Calculated results with some random noise added

HfO2 (space group Pca21), F on O's site next to N on O's site by approximate HSE06 → Eb (> 0 is attractive) for F(O)[−1] + N(O)[−1] ⇌ (F(O)–N(O))[−2] -0.34 eV
diamond cubic Si, P(Si)-Sb(Si) complex by approximate HSE06 → Eb (> 0 is attractive) for P(Si)[+1] + Sb(Si)[+1] ⇌ (P(Si)–Sb(Si))[+2] -0.34 eV